These calculated values have been blurred a little, so none is exact

Q: What does approximate HSE06 give for the Si(Hf)-V(O) complex in HfZrO4 (HZO) [Pc] (alloy in an ordered configuration)?
A: The binding energy ((Si(Hf)-V(O))^1- from Si(Hf)^1- + V(O)^0, energy released on pairing) is 0.6 eV.

Q: What does approximate HSE06 give for the Al(Ga)-V(In) complex in InGaZnO4 (IGZO) [P2/m] (alloy in an ordered configuration) (remark: the host may rearrange around Al_Ga–v_In(0); Al_Ga–v_In can rearrange into a lower defect; the host may rearrange around v_In(0))?
A: The binding energy ((Al(Ga)-V(In))^0 from Al(Ga)^0 + V(In)^0, energy released on pairing) is -0.19 eV.

Q: What does approximate HSE06 give for the Ca(Al)-N(O) complex in α-aluminum oxide (remark: Ca_Al–N_O(+4) can rearrange into a lower defect; Ca_Al–N_O(+4) may not be converged; the host may rearrange around Ca_Al–N_O(+4))?
A: The binding energy ((Ca(Al)-N(O))^4+ from Ca(Al)^1+ + N(O)^3+, energy released on pairing) is 2 eV.

Task: estimate the approximate HSE06 result for Al on Hf's site next to Si on Hf's site in monoclinic HfO2 [P21/c].
Answer: binding energy ((Al(Hf)-Si(Hf))^0 from Al(Hf)^0 + Si(Hf)^0, energy released on pairing) 1.04 eV

Q: What does approximate HSE06 give for the Si(Y)-Zr(Y) complex in cubic yttria?
A: The binding energy ((Si(Y)-Zr(Y))^1- from Si(Y)^1- + Zr(Y)^0, energy released on pairing) is 0.51 eV.

Q: What does approximate HSE06 give for the In(Zn)-V(O) complex in wurtzite zinc(II) oxide?
A: The binding energy ((In(Zn)-V(O))^1+ from In(Zn)^1+ + V(O)^0, energy released on pairing) is 0.22 eV.

Task: estimate the approximate HSE06 result for the P(Si)-Zr(Si) complex in low quartz (silicon dioxide).
Answer: binding energy (neutral defects, energy released on pairing) -0.14 eV

Q: What does approximate HSE06 give for the Be(Ga)-V(Ga) complex in beta-gallium(III) oxide [C2/m] (remark: Be_Ga–v_Ga can rearrange into a lower defect; v_Ga can rearrange into a lower defect)?
A: The binding energy ((Be(Ga)-V(Ga))^2- from Be(Ga)^1- + V(Ga)^1-, energy released on pairing) is 0.3 eV.

Q: What does approximate HSE06 give for S on N's site next to interstitial F in wurtzite GaN [P63mc] (remark: the host may rearrange around S_N–F_i(+2); F_i can rearrange into a lower defect)?
A: The binding energy (EF at the VBM, energy released on pairing) is 0.35 eV.

Task: estimate the approximate HSE06 result for the Ge(Zr)-N(O) complex in monoclinic zirconium dioxide [P2_1/c] (remark: Ge_Zr–N_O(+5) has rearranged away from the named sites).
Answer: binding energy ((Ge(Zr)-N(O))^5+ from Ge(Zr)^0 + N(O)^5+, energy released on pairing) 1.57 eV

Task: estimate the approximate HSE06 result for the Zn(Cu)-Zn(Cu) complex in cuprite copper(I) oxide.
Answer: binding energy ((Zn(Cu)-Zn(Cu))^2+ from Zn(Cu)^1+ + Zn(Cu)^1+, energy released on pairing) -0.47 eV

Q: What does approximate HSE06 give for the V(As)-V(B) complex in zinc-blende boron arsenide (remark: v_As–v_B can rearrange into a lower defect; v_As(-1) can rearrange into a lower defect)?
A: The binding energy ((V(As)-V(B))^3- from V(As)^1- + V(B)^2-, energy released on pairing) is 1.72 eV.

Q: What does approximate HSE06 give for the F(C)-P(C) complex in 4H-silicon carbide [P6_3mc] (remark: F_C–P_C(+4) may not be converged)?
A: The binding energy ((F(C)-P(C))^4+ from F(C)^3+ + P(C)^1+, energy released on pairing) is -1 eV.

Q: What does approximate HSE06 give for the Cl(Te)-V(Te) complex in ZnTe (zinc telluride) [F-43m] (remark: v_Te can rearrange into a lower defect)?
A: The binding energy (EF at the VBM, energy released on pairing) is -0.5 eV.

Q: What does approximate HSE06 give for C on P's site next to Zn on In's site in zinc-blende InP [F-43m]?
A: The binding energy ((C(P)-Zn(In))^1- from C(P)^1- + Zn(In)^1- + h⁺, energy released on pairing) is 0.11 eV.

Q: What does approximate HSE06 give for the Al(Sn)-In(Sn) complex in cassiterite (stannic oxide)?
A: The binding energy (neutral defects, energy released on pairing) is 0.71 eV.

Q: What does approximate HSE06 give for the Ca(Al)-Zn(Al) complex in wurtzite aluminum nitride [P6_3mc]?
A: The binding energy ((Ca(Al)-Zn(Al))^1+ from Ca(Al)^1+ + Zn(Al)^0, energy released on pairing) is 0.47 eV.

Task: estimate the approximate HSE06 result for the Nb(Ti)-H(i) complex in anatase titania [I4_1/amd].
Answer: binding energy (neutral defects, energy released on pairing) -0.41 eV

Q: What does approximate HSE06 give for C on Si's site next to O on N's site in beta-Si3N4 [P63/m] (remark: the host may rearrange around O_N(0))?
A: The binding energy ((C(Si)-O(N))^0 from C(Si)^0 + O(N)^0, energy released on pairing) is 2.24 eV.

Q: What does approximate HSE06 give for the Ge(La)-Ge(La) complex in hexagonal lanthana?
A: The binding energy (neutral defects, energy released on pairing) is 2.02 eV.

Task: estimate the approximate HSE06 result for the Si(In)-V(Ga) complex in CuAu-I ordered GaInAs2 (alloy in an ordered configuration) (remark: Si_In–v_Ga can rearrange into a lower defect; v_Ga can rearrange into a lower defect).
Answer: binding energy ((Si(In)-V(Ga))^2- from Si(In)^1+ + V(Ga)^3-, energy released on pairing) 0.82 eV

Task: estimate the approximate HSE06 result for the Al(Si)-O(N) complex in sinoite (disilicon dinitride oxide).
Answer: binding energy ((Al(Si)-O(N))^0 from Al(Si)^1- + O(N)^1+, energy released on pairing) 1.35 eV

Task: estimate the approximate HSE06 result for F on O's site next to Mg on In's site in bixbyite In2O3 [Ia-3].
Answer: binding energy (neutral defects, energy released on pairing) 2.74 eV

Task: estimate the approximate HSE06 result for the C(Si)-Sb(Si) complex in silicon-I.
Answer: binding energy ((C(Si)-Sb(Si))^1- from C(Si)^0 + Sb(Si)^1+ + 2 e⁻, energy released on pairing) -0.06 eV